Rough figures, taken from calculations and perturbed at random.

Evaluating the migration energy in the (0 0 1) plane for Gaᵢ migration in zinc monoxide (+3 charge state) (remark: In r2SCAN a form with the displaced host atom further from the guest, or the host further rearranged, lies up to 0.3 eV below the lowest compact form) with approximate DFT (r2SCAN) gives 1.42 eV.
For the metastable (+/0) thermodynamic transition level above the valence band edge of Sr replacing La adjacent to N replacing O in rhombohedral lanthanum aluminium oxide (remark: the host may rearrange around N_O–Sr_La(+1)), approximate PBE0 yields about 1.7 eV.
We report the approximate hybrid DFT (HSE06) highest TS energy among impurity hops for Sr migration by the vacancy mechanism in HfO2 (Pca21, polar orthorhombic, on Hf's site, paired with a vacancy of Hf, charge -6) as 3.2 eV.
Going by approximate hybrid DFT (HSE06), the energy at the Ga site in the second atomic layer of GaAs relative to the main interface site for germanium substituted for aluminum or gallium at the interface between AlAs and the GaAs(001) substrate (incorporated dose: 1.56x10^14 at/cm2) should be 0.02 eV.
In this work, the E_seg (relative to bulk Si₀.₂₅Ge₀.₇₅) for interstitial bromine at the interface of germanium grown on (001)-oriented Si₀.₂₅Ge₀.₇₅ (incorporated dose: 0.79x10^14 at/cm2) (remark: the alloy is an ordered stand-in) at the approximate DFT (r2SCAN) level is -0.02 eV.
We consider the Cu Σ9(221) grain boundary with a vacancy at the loose site, for which the approximate LDA (Quantum ESPRESSO, on a learned potential's structure) per-defect segregation energy is about -0.98 eV.
For substitutional Ge adjacent to substitutional Bi in elemental silicon, the association energy (neutral pair from neutral constituents, isolated defects minus complex) at the approximate hybrid DFT (HSE06) level of theory is about -0.27 eV.
With approximate hybrid DFT (HSE06), the (−/2−) thermodynamic transition level above the valence band edge for Si replacing Al adjacent to Hf replacing Al in aluminium nitride (remark: the host may rearrange around Hf_Al–Si_Al(-2)) is about 5.66 eV.
The approximate dielectric-dependent hybrid + spin-orbit coupling ΔEc (second layer relative to the first layer) for the junction between NaₓAg₁₋ₓSbO₃ (x = 0.5) and SrTiO₃ (substrate: SrTiO₃(001)) (remark: this method failed a lab check: barrier for electrons) is about 1.79 eV.
Approximate hybrid DFT (HSE06) | Sb replacing Ge adjacent to F replacing O in rutile germanium(IV) oxide (#136) | association energy (neutral pair from neutral constituents, isolated defects minus complex) | about 0.07 eV
Going by approximate hybrid DFT (HSE06), the metastable (−/2−) thermodynamic transition level below the conduction band edge for a Si vacancy adjacent to P replacing Si in hafnon (hafnium(IV) silicate) (remark: P_Si–v_Si can rearrange into a lower defect) should be 4.90 eV.
Within the approximate DFT (r2SCAN) approximation, the ΔE_seg (deepest site) for Cl dissolved in Rh at 650 K takes the value about -1.5 eV.
The short answer is that the approximate DFT (r2SCAN) migration barrier Em in the [0 1 0] direction for Wᵢ migration in ordered crystalline indium gallium zinc oxide (#10, +4 charge state) (remark: In r2SCAN a form with the displaced host atom further from the guest, or the host further rearranged, lies up to 0.8 eV below the lowest compact form) is 1.0 eV.
